Surrogate-model predictions

monoclinic ZrO$_{2}$ in P2$_{1}$/c, indium–magnesium complex (In$_{Zr}$–Mg$_{Zr}$) / ML-HSE06 (remark: shallow levels aren't counted) / (+/0) level relative to the valence band maximum: 0.57 eV
zinc-blende GaAs, calcium–gallium complex (Ca$_{Ga}$–Ga$_{As}$) / ML-estimated HSE06 (remark: shallow levels aren't counted) / (+/0) level relative to the valence band maximum: 0.12 eV